Surrogate-model predictions

ML-estimated HSE06 gives lithium at a carbon site next to nitrogen substituting for carbon in 3C-SiC a binding energy with pair and constituents neutral of 2.01 eV.
ML-predicted r2SCAN predicts that interstitially diffusing S with charge 0 in ZrO2 (monoclinic) has a migration barrier of 1.84 eV.
ML-predicted HSE06 predicts that Sc on Al's site next to interstitial Cr in wurtzite AlN (P63mc) (remark: shallow levels aren't counted) has a E(0/-1) − E_VBM of 5.22 eV.
ML-estimated HSE06 predicts that the B_Y-Fe_Y complex in C-type Y2O3 has a binding energy for all-neutral constituents of 0.49 eV.
ML-HSE06 predicts that the Cl_O-Nb_Ga pair in beta-Ga2O3 (C2/m) has a binding energy with the Fermi level at the conduction band's bottom of -0.03 eV.
estimated HSE06 gives a complex of As substituting for Mg and Sc substituting for Mg in rock-salt MgO an energy released by the reaction As_Mg(-1) + Sc_Mg(+1) → As_Mg–Sc_Mg(0) of 0.81 eV.
ML-predicted HSE06 predicts that arsenic replacing an oxygen atom paired with interstitial potassium in wurtzite ZnO (remark: shallow levels aren't counted) has a charge transition level (+1/0) below the conduction band minimum of 1.44 eV.
ML-predicted HSE06 predicts that Sc substituting for Hf paired with interstitial Li in HfO2 (Pca21) (remark: shallow levels aren't counted) has a +1/0 level below the conduction band minimum of 5.57 eV.
ML-estimated HSE06 predicts that S at an O site next to a Li_i interstitial in α-Al2O3 (R-3c) (remark: shallow levels aren't counted) has a transition level above valence band (+1/-1) of 7.47 eV.
surrogate HSE06 gives the nearest-neighbour configuration of substitutional S on the O site and Cd substituting for Si in α-quartz SiO2 (remark: shallow levels aren't counted) a thermodynamic +1/0 level above the valence band of 2.38 eV.
estimated HSE06 predicts that the Be_i defect next to one O atom in place of a host C atom in cubic diamond (C) has an energy lowering upon pairing, O_C(+1) + Be_i(+1) → O_C–Be_i(+2) of 0.72 eV.
estimated HSE06 gives the 1NN complex of a single Al atom replacing Ge with Pd at a site normally held by Si in zinc-blende SiGe (an ordered alloy) a binding energy of the pair in charge state -2 of -0.07 eV.
ML-HSE06 gives interstitial O adjacent to Bi at a site normally held by Ge in diamond-cubic Ge (Fd-3m) a fixed-charge binding energy (q = +1) of 0.01 eV.
surrogate HSE06 predicts that Be on Zn's site next to Sc on Ga's site in InGaZnO4 (P2/m) (an ordered alloy) (remark: shallow levels aren't counted) has a transition level above valence band (+1/0) of 0.34 eV.
ML-predicted HSE06 gives the Co_i-Cu_i pair in silicon (remark: shallow levels aren't counted) a thermodynamic +2/+1 level above the valence band of 0.55 eV.
estimated HSE06 predicts that F on N's site next to Y on Ga's site in α-GaN has a defect-pair binding energy for F_N(0) + Y_Ga(0) → F_N–Y_Ga(0) of 0.8 eV.
estimated HSE06 gives one W atom in place of a host Zn atom next to Cl at a site normally held by S in zinc-blende ZnS (remark: shallow levels aren't counted) a E(+2/+1) − E_VBM of 1.41 eV.
estimated r2SCAN predicts that Si_O–V_O pair with charge +2 in litharge-type SnO has a migration barrier of 1.55 eV.
ML-predicted HSE06 gives Ti on Cu's site next to interstitial Li in Cu2O (Pn-3m) a binding energy, neutral complex from neutral partners of 0.62 eV.
ML-HSE06 gives Mn substituting for Sn and In on the Sn sublattice side by side in rutile SnO2 (remark: shallow levels aren't counted) a transition level above valence band (+2/+1) of 0.31 eV.
surrogate HSE06 predicts that the Ca_Zn-Mg_Zn complex in zinc-blende ZnSe (F-43m) has a binding energy (positive if they attract) (between neutral defects) of 0.03 eV.
ML-HSE06 gives Li on Si's site next to a vacancy of Si in beta-Si3N4 (P63/m) a binding energy of the neutral pair of 2.22 eV.
ML-estimated r2SCAN predicts that Al_i carrying total charge -1 in CaF2 (fluorite-type) has a migration enthalpy of 0.89 eV.
ML-HSE06 predicts that a nearest-neighbor pair of C in place of one P atom and an As_In substitution in cubic InP (F-43m) has a neutral complex dissociation energy of 1.49 eV.